Properties predicted by machine learning for possibly hypothetical materials (not calculations):

We ran ML-r2SCAN meta-GGA on IrLaCaSrBa [P4/nmm] and found that its minimum plasma frequency is 2.01 eV.